Neural-network predictions for real and hypothetical materials:

compound  space group  system  theory  result
ScBPb6S16  P212121  temperature: 300  ML-r²SCAN+rVV10  lattice contribution to the thermal conductivity at room temperature (directional average, single isotope per element, r2SCAN + BTE) 0.42 W m⁻¹ K⁻¹
YTm2ZnCrS7  Amm2  temp. 300 K  ML-DFT-r2SCAN  isotopically pure lattice thermal conductivity 2.87 W m⁻¹ K⁻¹
C5H18B9N  P-1  -  ML-r²SCAN+rVV10  lattice contribution to the thermal conductivity at room temperature (directional average, single isotope per element, r2SCAN + BTE) 1.54 W m⁻¹ K⁻¹
PtSbPS4  P21/m  at 300 K  ML-r²SCAN+rVV10  isotopically pure lattice thermal conductivity 3.14 W m⁻¹ K⁻¹
Na7Y4Nb7O19  Pn-3  temp. 300 K  ML-DFT-r2SCAN  isotopically pure lattice thermal conductivity 5.4 W m⁻¹ K⁻¹
Tl2H4IBr6  C2/c  temp. 300 K  ML-r²SCAN+rVV10  isotopically pure lattice thermal conductivity 0.34 W m⁻¹ K⁻¹
Sr2O(TiP2)  R-3m  temp. 300 K  ML-DFT-r2SCAN  isotopically pure lattice thermal conductivity 6.2 W m⁻¹ K⁻¹
HfIrAs  F-43m  -  ML-DFT-r2SCAN  lattice contribution to the thermal conductivity at room temperature (directional average, single isotope per element, r2SCAN + BTE) 14.1 W m⁻¹ K⁻¹
Ba2GeAs2  P2_1/c  temp. 300 K  ML-r²SCAN+rVV10  isotopically pure lattice thermal conductivity 1.89 W m⁻¹ K⁻¹
BiCuGe2O6  C2/c  temp. 300 K  ML-DFT-r2SCAN  isotopically pure lattice thermal conductivity 1.76 W m⁻¹ K⁻¹
KNa3Ga4Te8  P21/c  at 300 K  ML-r²SCAN+rVV10  isotopically pure lattice thermal conductivity 0.36 W m⁻¹ K⁻¹
CsNbO2  P6_3/mmc  temp. 300 K  ML-DFT-r2SCAN  isotopically pure lattice thermal conductivity 19.2 W m⁻¹ K⁻¹
KLi6(BS3)2F  Pnma  at 300 K  ML-DFT-r2SCAN  isotopically pure lattice thermal conductivity 0.81 W m⁻¹ K⁻¹
MgVO2  I41/amd  -  ML-r²SCAN+rVV10  lattice contribution to the thermal conductivity at room temperature (directional average, single isotope per element, r2SCAN + BTE) 40 W m⁻¹ K⁻¹
In5Sb3S3  P4_2/ncm  -  ML-DFT-r2SCAN  lattice contribution to the thermal conductivity at room temperature (directional average, single isotope per element, r2SCAN + BTE) 2.10 W m⁻¹ K⁻¹
CsScS2  R-3m  temp. 300 K  ML-r²SCAN+rVV10  isotopically pure lattice thermal conductivity 4.1 W m⁻¹ K⁻¹
CaGe2P2  Cm  -  ML-DFT-r2SCAN  lattice contribution to the thermal conductivity at room temperature (directional average, single isotope per element, r2SCAN + BTE) 4.5 W m⁻¹ K⁻¹
Sr2CoWO6  P-1  at 300 K  ML-r²SCAN+U  isotopically pure lattice thermal conductivity 2.67 W m⁻¹ K⁻¹
Rb4Ag2SbP  Amm2  at 300 K  ML-DFT-r2SCAN  isotopically pure lattice thermal conductivity 0.69 W m⁻¹ K⁻¹
CaNiPt3O8  R-3m  temp. 300 K  ML-r²SCAN+U  isotopically pure lattice thermal conductivity 21.2 W m⁻¹ K⁻¹
KLi3Cd2Si2Te8  I-4  temp. 300 K  ML-r²SCAN+rVV10  isotopically pure lattice thermal conductivity 0.68 W m⁻¹ K⁻¹
Al2Re4As2Ru2O23  Pbam  temp. 300 K  ML-DFT-r2SCAN  isotopically pure lattice thermal conductivity 5.5 W m⁻¹ K⁻¹
YMgInS4  Imma  temp. 300 K  ML-DFT-r2SCAN  isotopically pure lattice thermal conductivity 6.2 W m⁻¹ K⁻¹
SrTiMn2O7  Cmcm  temp. 300 K  ML-DFT-r2SCAN  isotopically pure lattice thermal conductivity 11.3 W m⁻¹ K⁻¹